Q: What does ML-DFT (r2SCAN) give for AgScZrO4 (space group Imma) (at 300 K)?
A: The phonon frequency below which 50% of the heat is carried is 72.7 cm^-1.

Task: estimate the ML-r²SCAN+rVV10 result for tetragonal Na4SiSe4 (space group P-42_1c) (temperature: 300 K).
Answer: phonon frequency below which 50% of the heat is carried 31.1 cm^-1

Q: What does ML-DFT (r2SCAN) give for tetragonal Sr3CaCr2O5S2 (space group I-4m2) (temperature: 300 K)?
A: The phonon frequency below which 50% of the heat is carried is 70.6 cm^-1.

Q: What does ML-r²SCAN+U give for Mg7Mn5V4O16 (space group P2/c) (at 300 K)?
A: The phonon frequency below which 50% of the heat is carried is 84.8 cm^-1.

Q: What does ML-DFT (r2SCAN) give for monoclinic dysprosium uranium oxide (Dy2U3O12) (space group C2/c) (temperature: 300 K)?
A: The phonon frequency below which 50% of the heat is carried is 47.5 cm^-1.

Q: What does ML-r²SCAN+rVV10 give for BeCl2 (space group P42/nmc) (at 300 K)?
A: The phonon frequency below which 50% of the heat is carried is 118 cm^-1.

Q: What does ML-r²SCAN+U give for orthorhombic Ni4CoSbO8 (space group Aem2) (temperature: 300 K)?
A: The phonon frequency below which 50% of the heat is carried is 71.0 cm^-1.

Q: What does ML-DFT (r2SCAN) give for hexagonal lithium aluminum oxide (LiAlO2) (space group P6_3/mmc) (temperature: 300 K)?
A: The phonon frequency below which 50% of the heat is carried is 211 cm^-1.